A fitted model's guesses (not calculations).

Al(111)/CaTiO3(001) stack | ML-r2SCAN+rVV10 with HSE06 band edges | Schottky barrier Φ_n: 0.02 eV
KBr3 (P-1) | ML-r2SCAN+U+rVV10 | predicted E_g: 2.08 eV
Cd2SnSiAs4 (I-4), silicon antisite on the cadmium site (Si_Cd) | ML-hybrid DFT (HSE06) (remark: further charges may be stable) | donor level (+/0) above E_v: 0.86 eV
TaNbN3(3-1-21) surface (R-3) | ML-DFT (r2SCAN) | workfunction: 4.01 eV